Estimates, from a fitted model

The ML-estimated dielectric constant ε_∞ of Ba3Br2O2 is of order 2.62.
The ML-estimated thermal conductivity shown by MnGeP2 is 13 W/(m K).
ML-estimated forbidden gap of NaAlS2 is 4.73 eV at RT.
Moreover, Nd3N5O12 has an ML-estimated linear thermal expansion coefficient of 22.7 ×10⁻⁶ K⁻¹.